Machine-learning estimates, not calculations

At the ML-predicted HSE06 level, Re on the Ga sublattice as a nearest neighbour of the Mg-on-Ga substitution in wurtzite GaN [P63mc] (remark: shallow levels aren't counted) shows a ε(+2/+1) above the valence band maximum of 1.1 eV.
At the surrogate HSE06 level, a nearest-neighbor pair of a Sc_Al substitution and As in place of one N atom in wurtzite AlN (remark: shallow levels aren't counted) shows a transition level above valence band (+1/0) of 1.46 eV.
At the surrogate HSE06 level, one Cu atom in an interstitial position immediately neighbouring N at a site normally held by O in rutile SnO2 (remark: shallow levels aren't counted) shows a (+2/+1) level measured from the valence band maximum of 1.29 eV.
At the ML-estimated HSE06 level, a complex of a Na atom occupying a La site and interstitial F in hexagonal La2O3 (remark: shallow levels aren't counted) shows a -1/-3 level, VBM-referenced of 1.61 eV.
According to surrogate HSE06, the In_Si-Ti_Si complex in HfSiO4 [I41/amd] (remark: shallow levels aren't counted) has a transition level above valence band (-1/-2) of 5.18 eV.
At the ML-predicted HSE06 level, the first-neighbour pair formed by the Nb-on-In substitution and C on the O sublattice in bixbyite In2O3 (remark: shallow levels aren't counted) shows a +8/+6 level, VBM-referenced of 0.91 eV.
According to surrogate HSE06, Sn on Zn's site next to a vacancy of Zn in zinc-blende ZnTe (remark: shallow levels aren't counted) has a transition level for +1/0 relative to the VBM of 0 eV.
At the estimated HSE06 level, Ba on Cd's site next to P on Te's site in zinc-blende CdTe (remark: shallow levels aren't counted) shows a transition level above valence band (+1/-1) of 0.23 eV.
According to ML-HSE06, a nearest-neighbor pair of a zinc atom occupying a lanthanum site and magnesium substituting for aluminum in rhombohedral LaAlO3 [R-3c] (remark: shallow levels aren't counted) has a ε(-1/-2) − E_V of 0.83 eV.
According to ML-predicted HSE06, the 1NN complex of Ag at a site normally held by Si with the Te-on-Si substitution in diamond cubic Si [Fd-3m] (remark: shallow levels aren't counted) has a thermodynamic +1/0 level above the valence band of 0.41 eV.
At the ML-estimated HSE06 level, sodium substituting for zirconium paired with a chlorine atom at an interstitial site in monoclinic ZrO2 (remark: shallow levels aren't counted) shows a position of the -2/-3 level above the VBM of 3.13 eV.
At the surrogate HSE06 level, Se in place of one C atom next to a Fe_i interstitial in 4H-SiC (remark: shallow levels aren't counted) shows a +1/0 ionization level above the VBM of 2.45 eV.
According to estimated HSE06, the Hf_In-Ta_Ga pair in In0.5Ga0.5As, with In and Ga in alternate (001) planes (the real alloy is mostly random) (remark: shallow levels aren't counted) has a E(+2/+1) − E_VBM of 0.32 eV.
At the ML-predicted HSE06 level, a nearest-neighbor pair of P on the Hf site and a Nb atom occupying a Hf site in monoclinic HfO2 [P21/c] (remark: shallow levels aren't counted) shows a thermodynamic charge transition level (+1/0) from the valence band of 3.95 eV.
According to ML-HSE06, the Si_Al-Mn_i pair in alpha-Al2O3 [R-3c] (remark: shallow levels aren't counted) has a +3/+2 charge-state transition energy above the VBM of 2.93 eV.
According to ML-estimated HSE06, a F_i interstitial beside the Si vacancy in α-quartz SiO2 (remark: shallow levels aren't counted) has a ε(0/-1) above the valence band maximum of 2.59 eV.
According to ML-HSE06, the V_N defect directly beside Cr at an interstitial site in cubic BN (remark: shallow levels aren't counted) has a E(+3/+2) − E_VBM of 0.8 eV.
At the ML-estimated HSE06 level, Ga substituting for N paired with Hf substituting for Si in beta-Si3N4 (remark: shallow levels aren't counted) shows a ε(+3/+2) referenced to the valence band edge of 0.2 eV.
At the ML-estimated HSE06 level, the nearest-neighbour pair of Ga substituting for P and S at a site normally held by P in zinc-blende InP (remark: shallow levels aren't counted) shows a thermodynamic charge transition level (0/-1) from the valence band of 0.88 eV.
At the estimated HSE06 level, Si on Mo's site next to Ti on Mo's site in bulk 2H-MoS2 (remark: shallow levels aren't counted) shows a (0/-1) level measured from the valence band maximum of 0.06 eV.
According to ML-estimated HSE06, Zn on the Sc sublattice and the Mn-on-Sc substitution side by side in bixbyite Sc2O3 (remark: shallow levels aren't counted) has a +3/+2 ionization level above the VBM of 0.31 eV.
According to ML-estimated HSE06, a complex of Ga substituting for Y and the V_O defect at nearest-neighbour separation in C-type Y2O3 (remark: shallow levels aren't counted) has an energy of the +1/0 transition above the valence band top of 3.82 eV.
According to surrogate HSE06, the Ba_Ga-Mg_Ga pair in zinc-blende GaAs (remark: shallow levels aren't counted) has a transition level above valence band (-1/-2) of 0.68 eV.
According to ML-estimated HSE06, a nearest-neighbor pair of a Ni_i interstitial and phosphorus on the germanium site in quartz-type GeO2 (remark: shallow levels aren't counted) has a +1/-1 thermodynamic level (from VBM) of 4.86 eV.
According to ML-HSE06, Lu on Ca's site next to W on Ca's site in CaF2 [Fm-3m] (remark: shallow levels aren't counted) has a transition level above valence band (-1/-2) of 8.76 eV.
At the estimated HSE06 level, a complex of the Au_Ge substitutional defect and the Si_Ge substitutional defect at nearest-neighbour separation in diamond-cubic Ge [Fd-3m] (remark: shallow levels aren't counted) shows a 0/-1 level, VBM-referenced of 0.2 eV.
At the ML-estimated HSE06 level, one Sn atom in place of a host Zn atom paired with a single Zn vacancy at nearest-neighbour distance in crystalline InGaZnO4, with Ga and Zn ordered in rows (remark: shallow levels aren't counted) shows an energy of the +1/0 transition above the valence band top of 0.62 eV.
At the ML-estimated HSE06 level, a complex of Ba at a Mg site and Sb substituting for Mg in B1 MgO (remark: shallow levels aren't counted) shows a transition level above valence band (+2/+1) of 2.92 eV.
At the estimated HSE06 level, an interstitial Li atom directly beside W occupying one Hf site in HfZrO4 [Pc] (an ordered alloy) (remark: shallow levels aren't counted) shows a transition level for +1/0 relative to the VBM of 4.5 eV.
At the surrogate HSE06 level, the Sn_Ge substitutional defect with Se substituting for Ge as its nearest neighbour in zinc-blende SiGe [F-43m] (an ordered alloy) (remark: shallow levels aren't counted) shows a (+2/+1) level measured from the valence band maximum of 0.69 eV.
According to surrogate HSE06, a Cl atom occupying an O site next to interstitial N in B4 ZnO (remark: shallow levels aren't counted) has a +1/0 level, VBM-referenced of 0.89 eV.